Properties predicted by machine learning for known or invented materials:

According to ML-r2SCAN+rVV10 with HSE06 band edges, the magnesium bromide (0001)/AgYTe$_{2}$(001) heterojunction has a valence-band edge of MgBr$_{2}$ above that of AgYTe$_{2}$ of -3.23 eV.
At the ML model of the study of adsorption in HSE06 (starting from r2SCAN+rVV10's structures) level, Au$_{4}$HfMg (11$\bar{2}$) (space group C2/m) shows an E$_{ad}$ of O using HSE06 of -0.60 eV.
According to ML-r2SCAN+rVV10, YMg(110) on top of copper gallium diselenide (110) (remark: this method failed a lab check) has an ideal work of separation (W$_{sep}$) of 2.18 J/m².
According to an ML model of the study of adsorption in HSE06+D4 (starting from r2SCAN's structures), the (001) surface of CeCu2Ga (space group Pmma) has an energy of adsorption of H$_{2}$O from the D4-corrected HSE06 hybrid functional of -0.70 eV.